Estimates, from a fitted model

As for BiSeCl, its ML-estimated melting temperature is 800 K.